# Approximate values from a learned model for real and hypothetical materials (not simulated directly)

formula & space group & system & functional & remark & result \\
\hline
VAs$_{2}$O$_{4}$ & P4$_{2}$/mbc & Te atom occupying an As lattice site & an ML model of the study of a defect (r²SCAN, against HSE06's band edges) & further charges may be stable & ΔE$_{f}$ of the defect at midgap under optimal growth conditions for its formation 1.6 eV \\
Bi$_{3}$AsTe$_{6}$ & Pm & interchange of one Te atom and one Bi atom, charge: 0 & ML-r2SCAN meta-GGA & - & antisite pair formation energy (nearby sites) 0.9 eV \\